Machine-learning estimates for materials that may not exist.

As4BeCdSi2 (I-4, #82), Bi atom occupying an As lattice site, at the allowed chemical potentials that minimize its formation energy; ML-r2SCAN+rVV10 with HSE06 band edges (remark: further charges may be stable); formation energy (EF = Eg/2): 1.00 eV
Hf2LuN5Zr (Cmc21, #36), Cu atom occupying a Zr lattice site, at the allowed chemical potentials that minimize its formation energy; ML-r2SCAN with HSE06 band edges (remark: further charges may be stable); formation energy (EF = Eg/2): 3.59 eV
ordered GeSe0.875S0.125 (P-1, #2), H at an interstitial site, at the allowed chemical potentials that minimize its formation energy; ML-r2SCAN+rVV10 with HSE06 band edges (remark: further charges may be stable); formation energy (EF = Eg/2): 1.57 eV
N6Nb3Y (P21/m, #11), Au at an interstitial site; an ML model of the study of a defect (r2SCAN, against HSE06's band edges) (remark: further charges may be stable); defect formation enthalpy at mid-gap EF under the growth conditions most favourable to the defect: 4.70 eV
Ca3BN3 (P4/mmm), In on Ca's site, in the growth that favours it most; ML-r2SCAN with HSE06 band edges (remark: further charges may be stable); formation energy (EF = Eg/2): 1.16 eV
InSe (C2/m, #12), N atom occupying a Se lattice site, at the allowed chemical potentials that minimize its formation energy; ML-r2SCAN+rVV10 with HSE06 band edges (remark: further charges may be stable); formation energy (EF = Eg/2): 2.36 eV
Cr2Ge2MnO8 (P21/c, #14), vacant O site, at the allowed chemical potentials that minimize its formation energy; ML-r2SCAN with HSE06 band edges (remark: further charges may be stable); formation energy (EF = Eg/2): 1.58 eV
S2Si (I213, #199), Pd at an interstitial site; an ML model of the study of a defect (r2SCAN+rVV10, against HSE06's band edges) (remark: further charges may be stable); defect formation enthalpy at mid-gap EF under the growth conditions most favourable to the defect: 1.30 eV